Q: What does ML-HSE06 give for Ba on Y's site in SrYSi4N7 [P63mc] (remark: further charges may be stable)?
A: The (0/-) defect level above the top of the valence band is 0.60 eV.

Q: What does ML-r2SCAN give for the (110) face of MoFe3Y6Si2 [P4/nmm]?
A: The work function φ is 3.19 eV.

Q: What does an ML model of a learned potential give for Ge0.15Si0.12Te0.36Se0.37 glass?
A: The specific mass is 4.32 g/cm^3.

Q: What does ML-HSE06 give for Sr2PaO4 [P-3m1]?
A: The predicted electronic band gap is 0.87 eV.

Task: estimate the ML-r2SCAN result for NaGd(CO3)2 [C2/c].
Answer: shear elastic modulus 29.8 GPa

Task: estimate the ML-r2SCAN result for a neutral missing calcium atom in CaFeGe [P4/nmm] (Ca-rich).
Answer: defect formation energy 2.58 eV

Task: estimate the ML-r2SCAN result for Ba0.51La0.38B0.11O1.245 glass (remark: a learned potential made the glass).
Answer: static relative permittivity 19.0

Q: What does ML-r2SCAN give for Y4ZnCdO8 [P-1]?
A: The electronic contribution to the dielectric constant from r2SCAN is 4.00.

Q: What does ML-r2SCAN+rVV10 give for Zr0.5Hf0.27Ba0.16Sc0.07O1.805 glass (remark: a learned potential made the glass)?
A: The Young's modulus is 111 GPa.

Q: What does ML-r2SCAN+rVV10 with HSE06 band edges give for monolayer PdSe2 on Sb(01-12) (remark: this method failed a lab check)?
A: The Schottky barrier to the conduction band is 0.74 eV.

Q: What does ML-r2SCAN with HSE06 band edges give for an IrTe2 contact to Ga2AsP(001) (remark: this method failed a lab check)?
A: The Schottky barrier to the conduction band is 1.27 eV.

Q: What does ML-r2SCAN+rVV10 give for Fm-3m LaSb(100) on P4/nmm BiOF(001) (remark: this method failed a lab check)?
A: The W_sep is 0.67 J m⁻².

Q: What does ML-r2SCAN+rVV10 give for C24H30O18V6Tb2 [P-1] (remark: 4f levels left out)?
A: The predicted electronic band gap is 1.47 eV.

Task: estimate the ML-r2SCAN result for SrPdCuSc2 [P4/nmm].
Answer: predicted electronic band gap 0.00 eV

Task: estimate the ML-r2SCAN on a learned potential's paths result for Ge_{i} diffusion in VCrFeGe [F-43m] (path: the easiest).
Answer: barrier height for migration 0.62 eV

Task: estimate the ML-r2SCAN+U result for the (001) surface of CoTe7Se8O32 [P1].
Answer: ionization energy 6.10 eV